Formula, Space group, Functional, Bulk modulus [GPa]
SrThMo2Al2N2, P4mm, ML-DFT (PBEsol), 121
Mg12CrCu3Pd8, R3, ML-DFT (r2SCAN), 91
SrCa2Sn, Cmcm, ML-DFT (r2SCAN), 26.2
barium nickel scandium selenide BaNiScSe3, "P-1, No. 2", ML-DFT (r2SCAN), 50.8
KLiTa2Si4O14, "Pc, No. 7", ML-DFT (r2SCAN), 77
CaAc2SiSe2, P-3m1, ML-r²SCAN+rVV10, 55
ZrMgGa6, P-6, ML-DFT (r2SCAN), 79
Ca2Pd3SrAl4 intermetallic, "P-4m2, No. 115", ML-DFT (r2SCAN), 65
Lu2CH2, "P-3m1, No. 164", ML-DFT (r2SCAN), 111
K2HfTe2Cl, P63/mmc, ML-r²SCAN+rVV10, 32.7
Ra7In4HfNb4O24, R3m, ML-DFT (r2SCAN), 154
Sc2ZnIn, Fm-3m, ML-DFT (r2SCAN), 78
Sc8CoSb8Pd6Pt, P-1, ML-DFT (r2SCAN), 105
La6CuTe2, P-62m, ML-r²SCAN+rVV10, 47.8
Sr2LaZn3 intermetallic, "Cmmm, No. 65", ML-DFT (r2SCAN), 33.7
Sr16Ti7WO32, P-1, ML-r²SCAN+U, 134